Machine-learning estimates, not calculations

With ML-HSE06, we obtain for a complex of the Ga monovacancy and an interstitial Li atom at nearest-neighbour separation in wurtzite GaN (P63mc) a binding energy (attraction positive) for v_Ga(-3) + Li_i(+1) → v_Ga–Li_i(-2) of 3.37 eV.
With ML-estimated HSE06, we obtain for a complex of interstitial Cu and an extra, interstitial H atom in ferroelectric orthorhombic HfO2 a binding energy (positive if they attract) (Cu_i(-3) + H_i(-1) → Cu_i–H_i(-4)) of 0.29 eV.